Machine-learning estimates for possibly hypothetical materials

Within ML-r²SCAN with HSE06 band edges, boron replacing silicon (BSi) in Bi2Si3O9 (P63/m, No. 176) (optimal growth conditions for forming the defect) (remark: further charges may be stable) is found to have an E_form (E_F at midgap) of 0.68 eV.